Estimated by a model fitted to DFT

- TiSi2(111) [Fddd] with a TaB(010) [Cmcm] overlayer: ML-estimated r²SCAN+rVV10 work per unit area to separate the interface into two free surfaces 4.24 J/m²
- Ba2MgWO6(100) [Fm-3m] with a Cu2ZnSiTe4(001) [I-42m] overlayer: ML-estimated r²SCAN+rVV10 work per unit area to separate the interface into two free surfaces 1.15 J/m²
- Ba3GeO(010) [Pnma] with an Au(111) [Fm-3m] overlayer: ML-estimated r²SCAN+rVV10 (remark: this method failed a lab check: work of separation) work per unit area to separate the interface into two free surfaces 1.21 J/m²
- CdS(10-10) [P63mc] with a Nb4O5(101) [P42/nmc] overlayer: ML-estimated r²SCAN+rVV10 (remark: this method failed a lab check: work of separation) work per unit area to separate the interface into two free surfaces 1.55 J/m²
- CoPt(100) [P4/mmm] with a ZrPtGe(001) [Pnma] overlayer: ML-estimated r²SCAN+rVV10 work per unit area to separate the interface into two free surfaces 3.97 J/m²
- La(111) on SiC(11−20) (4H structure): ML-estimated r²SCAN+rVV10 (remark: this method failed its lab check) reversible work per unit area to separate the interface into two free surfaces 2.93 J/m²
- Ni3C(01-12) [R-3c] with a Ni3Si(110) [Pm-3m] overlayer: ML-estimated r²SCAN+rVV10 work per unit area to separate the interface into two free surfaces 4.55 J/m²
- Ru2B3(10-10) [P63/mmc] with a Mo2GaC(10-10) [P63/mmc] overlayer: ML-estimated r²SCAN+rVV10 work per unit area to separate the interface into two free surfaces 3.02 J/m²
- Pm-3m Ni3Ge(100) on I-42m Ag2ZnSnS4(001): ML-estimated r²SCAN+rVV10 (remark: this method failed a lab check: work of separation) work per unit area to separate the interface into two free surfaces 3 J/m²
- PrB6(111) [Pm-3m] with a Cr2AlC(0001) [P63/mmc] overlayer: ML-estimated r²SCAN+rVV10 work per unit area to separate the interface into two free surfaces 4.04 J/m²
- W(111) [Im-3m] with a CoSn(0001) [P6/mmm] overlayer: ML-estimated r²SCAN+rVV10 work per unit area to separate the interface into two free surfaces 4.85 J/m²
- Fm-3m Ni(110) on Pnma Ca2Sn(100): ML-estimated r²SCAN+rVV10 (remark: this method failed a lab check: work of separation) work per unit area to separate the interface into two free surfaces 2.25 J/m²